Estimates for ideal, clean interfaces

## RbCl (100) covered by TiRu (100)
ML-r²SCAN+rVV10 results
remark: this method failed a lab check: work of separation
work of separation: 0.5 J/m²

## Ce (111) in contact with CoSi2 (110)
ML-r²SCAN+rVV10 results
remark: this method has passed no lab check, and failed one on pairs that react
work of separation: 3.5 J/m²

## Ca2PI (0001) covered by NbSi2 (0001)
ML-r²SCAN+rVV10 results
remark: this method failed a lab check: work of separation
work of separation: 0.5 J/m²

## cubic ZnS (110) covered by Ir (111)
ML-r²SCAN+rVV10 results
remark: this method failed a lab check: work of separation
work of separation: 1.7 J/m²

## I4/mmm MoSi2(001) on Fm-3m VN(100)
ML-r²SCAN+rVV10 results
work of separation: 1.9 J/m²

## Re (10-11) covered by Zr2Ni (101)
ML-r²SCAN+rVV10 results
work of separation: 5 J/m²

## Cmcm LaRh(010) on Fm-3m Co2MnGa(110)
ML-r²SCAN+rVV10 results
work of separation: 2.6 J/m²

## Pm-3m Ti3AlC(111) on I4/mmm WSi2(101)
ML-r²SCAN+rVV10 results
work of separation: 3.9 J/m²

## ZrTe5 (010) covered by Pt2Ge3 (100)
ML-r²SCAN+rVV10 results
work of separation: 0.8 J/m²

## CuAl2 (110) covered by HoRh (111)
ML-r²SCAN+rVV10 results
work of separation: 3.9 J/m²

## VRh3 (111) covered by Er (0001)
ML-r²SCAN+rVV10 results
work of separation: 4.2 J/m²

## ZnO (0001)A covered by Zr2N2S (0001)
ML-r²SCAN+rVV10 results
work of separation: 2.7 J/m²